# Surrogate-model predictions for materials that may not exist

Formula	Symmetry	Case	Theory	Remark	Result
MnIr3	I4/mmm, No. 139	-	ML-r2SCAN meta-GGA	without LO-TO splitting	top optical phonon 211 cm⁻¹
ordered MgSn0.5Si0.5P2	I-4, No. 82	-	ML-r2SCAN meta-GGA	-	electronic permittivity by r2SCAN 7.9
GeSe2	Fdd2, No. 43	selenium-site bromine (BrSe)	ML-HSE06 hybrid DFT	further charges may be stable	transition level above valence band (0/-1) 1.6 eV
CaCo(SeO3)2	R-3, No. 148	-	ML-r2SCAN+U	without LO-TO splitting	top optical phonon 824 cm⁻¹
Sr2Au4ScSi3	P-4m2, No. 115	-	ML-r2SCAN meta-GGA	-	plasma frequency 3.6 eV
NiSnF6	R-3, No. 148	(10-14) slab, from the bulk band edges	ML-r2SCAN+U	-	ionization potential 9.9 eV
ZnBe4Se5	I-4, No. 82	(110) slab, from the bulk band edges	ML-HSE06 hybrid DFT	-	ionization potential 6.4 eV
Sc3Ta2Ni2Rh2Au3	Imm2, No. 44	-	ML-r2SCAN meta-GGA	-	predicted band gap 0.0 eV
Tm2CS	R-3m, No. 166	-	ML-r2SCAN meta-GGA	-	resistivity at 300 K 45 μΩ cm
SrBe2N2	I4/mcm, No. 140	hydrogen in an interstitial position (H_i), at the allowed chemical potentials that minimize its formation energy	ML-r2SCAN with HSE06 band edges	further charges may be stable	formation energy with Fermi level in mid gap 0.8 eV
Zr12TaV7Zn4	P63/mmc, No. 194	(10-10) slab	ML-DFT (PBEsol)	-	work function 3.7 eV
Cmm2 V2MoO8(010) on I41/amd ZrSiO4(100)	-	-	ML-r2SCAN+rVV10 with HSE06 band edges	-	valence offset (film less substrate) 0.8 eV
PtGe2	Fm-3m	(110) surface	ML-r2SCAN meta-GGA	-	work function 4.7 eV
amorphous As18Ge30Ga15Te28S9	-	-	an ML model of a learned potential	-	density 4.9 g/cm³
Pm-3m NdZn(110) on a Pbcn AlTaO4(010) substrate	-	-	ML-r2SCAN+rVV10 with HSE06 band edges	this method failed a lab check; 4f levels left out	electron barrier 0.5 eV
amorphous SiO2/HfO2 with a mixed-oxide dipole layer (50% Ce, 50% Na)	-	-	ML-r2SCAN meta-GGA	a learned potential made the glass; this method failed a lab check; the HfO2 is largely crystalline	threshold shift -0.97 V